Estimates for ideal, clean interfaces

crystal, theory, W_sep [J/m2]
Ti₉Se₂(010) [Pbam]/Ca(111) [Fm3̄m] stack, ML-r2SCAN+rVV10, 1.6